Estimates for ideal, clean interfaces

compound  theory  remark  result
Au (111) on top of FeB-type ZrSi (210)  ML-estimated r²SCAN+rVV10  this method has passed no lab check, and failed one on pairs that react  interface separation energy 2.5 J m-2
Y₅Si₃ (0001)/Ag (111) interface  ML-estimated r²SCAN+rVV10  -  work of separation per unit area 1.8 J m-2
PrAlO₃ (011̄2)/SrO (100) interface  ML-estimated r²SCAN+rVV10  -  work of separation per unit area 1.3 J m-2
Co₂MnSi (111)/hexagonal NbN (101̄0) interface  ML-estimated r²SCAN+rVV10  -  work of separation per unit area 3.1 J m-2
W₂C (010)/PbS (110) interface  ML-estimated r²SCAN+rVV10  this method failed a lab check: work of separation  work of separation per unit area 2 J m-2
Nb₃Te (100)/AuZn (110) interface  ML-estimated r²SCAN+rVV10  -  work of separation per unit area 2.7 J m-2
Aea2 Si2CN4(100) on P-3m1 ZrSe2(0001)  ML-estimated r²SCAN+rVV10  -  work of separation per unit area 0.3 J m-2
Mo₂GaC (0001)/TaSi₂ (0001) interface  ML-estimated r²SCAN+rVV10  -  work of separation per unit area 5.2 J m-2
Fm-3m ZrN(100) on P4/mmm TiAlN2(001) [rock salt (100)]  ML-estimated r²SCAN+rVV10  -  work of separation per unit area 1.6 J m-2
Tm (101̄0)/CaHBr (001) interface  ML-estimated r²SCAN+rVV10  this method failed a lab check: work of separation  work of separation per unit area 0.5 J m-2
Be (0001) on top of rock salt-type TiN (001)  ML-estimated r²SCAN+rVV10  this method has passed no lab check, and failed one on pairs that react  interface separation energy 1.7 J m-2
BaNb₇O₉ (001)/NiAl (111) interface  ML-estimated r²SCAN+rVV10  -  work of separation per unit area 1.5 J m-2